# Output of a DFT surrogate for real and hypothetical materials (not simulated directly)

[ML-r2SCAN] LaMg₂ScCu₄Au₄ in P31m, No. 157, (112̄2)-oriented surface: E_vac − EF = 3.64 eV